Estimated by a model fitted to DFT

compound & method & remark & work of separation [J m⁻²] \\
\hline
rhombohedral NiS(11$\bar{2}$0) on a body-centered cubic V(100) substrate & ML-estimated r2SCAN+rVV10 & - & 4.68 \\
Fm-3m Pd(111) on R-3m BaTiF6(10-10) & ML-estimated r2SCAN+rVV10 & this method failed a lab check: work of separation & 0.37 \\
C2/m Pt3Si(11-1) on Pm-3m LaSn3(110) & ML-estimated r2SCAN+rVV10 & - & 2.51 \\
trigonal Ag$_2$F(01$\bar{1}$1) on a rutile-type IrO$_2$(100) substrate & ML-estimated r2SCAN+rVV10 & - & 1.91 \\
hexagonal MgB$_2$(10$\bar{1}$1) on a half-Heusler DyNiSb(100) substrate & ML-estimated r2SCAN+rVV10 & this method failed a lab check: work of separation & 2.27 \\
tetragonal Pt$_2$Si(112) on a hexagonal Ti$_2$GaC(0001) substrate & ML-estimated r2SCAN+rVV10 & - & 4.79 \\
Sr(111)/Ti-terminated 211 MAX-type Ti$_2$SC(0001) interface & ML-estimated r2SCAN+rVV10 & this method has passed no lab check, and failed one on pairs that react & 1.68 \\
P6/mmm NbAu2(10-10) on Fm-3m Ca(100) & ML-estimated r2SCAN+rVV10 & - & 2.88 \\
anti-ThCr2Si2-type Gd$_2$BiO$_2$(001) on a cubic AuZn(100) substrate & ML-estimated r2SCAN+rVV10 & - & 2.4 \\
hexagonal Ta$_2$GaC(0001) on a cubic MgAu(110) substrate & ML-estimated r2SCAN+rVV10 & - & 3.41 \\
P6/mmm YB2(11-20) on Fm-3m ScSe(100) & ML-estimated r2SCAN+rVV10 & - & 2.05 \\
tetragonal TiGa$_3$(101) on a cubic Rb$_2$PbCl$_6$(111) substrate & ML-estimated r2SCAN+rVV10 & this method failed a lab check: work of separation & 1.97 \\